KSr2Pd in P-6m2; ML-r2SCAN+rVV10; shear modulus 5.8 GPa
BaTi2O5 in Pnma; ML-r2SCANh (remark: without LO-TO splitting); highest-frequency Γ mode without LO–TO splitting 915 cm⁻¹